Estimates for ideal, clean interfaces

| Compound | Method | Remark | Result |
|---|---|---|---|
| CuMnAs(100) (P4/nmm)/Zr5Si3(10-11) (P6_3/mcm) | ML-predicted r2SCAN+rVV10 | - | work of separation per unit area 2.7 J m-2 |
| Ba2HfS4(110) (I4/mmm)/TlErS2(0001) (R-3m) | ML-predicted r2SCAN+rVV10 | - | work of separation per unit area 0.21 J m-2 |
| Ba2CaWO6(110) (I4/m)/ZnIn2Se4(100) (I-4) | ML-predicted r2SCAN+rVV10 | - | work of separation per unit area 0.37 J m-2 |
| TaN(11-20) (P-6m2)/SnNb2O6(100) (C2/c) | ML-predicted r2SCAN+rVV10 | this method failed a lab check: work of separation | work of separation per unit area 2.37 J m-2 |
| MoO2(010) (P2_1/c)/AlGaN2(100) (Pmc2_1) [wurtzite (11-20)] | ML-predicted r2SCAN+rVV10 | this method failed a lab check: work of separation | work of separation per unit area 2.02 J m-2 |
| polar orthorhombic hafnia-structured ZrO2(100)–Ag(111) interface | ML-predicted r2SCAN+rVV10 | this method failed a lab check: a work of adhesion's change between two substrates | interface separation energy 0.73 J m-2 |
| YB6(111)–Co(0001) interface | ML-predicted r2SCAN+rVV10 | this method has passed no lab check, and failed one on pairs that react | interface separation energy 3.02 J m-2 |
| InF3(01-12) (R-3c)/MgMoN2(10-10) (P6_3/mmc) | ML-predicted r2SCAN+rVV10 | - | work of separation per unit area 1.56 J m-2 |
| ZrRu(111) (Pm-3m)/MoO3(100) (Pnma) | ML-predicted r2SCAN+rVV10 | this method failed a lab check: work of separation | work of separation per unit area 4.02 J m-2 |
| CrO2(100) (P4_2/mnm)/TmTl(110) (Pm-3m) | ML-predicted r2SCAN+rVV10 | - | work of separation per unit area 3.59 J m-2 |
| Bi12GeO20(100) (I23)/GeAsSe(001) (Pnna) | ML-predicted r2SCAN+rVV10 | - | work of separation per unit area 0.32 J m-2 |
| PdHg(101) (P4/mmm)/TiO(20-1) (C2/m) | ML-predicted r2SCAN+rVV10 | - | work of separation per unit area 2.16 J m-2 |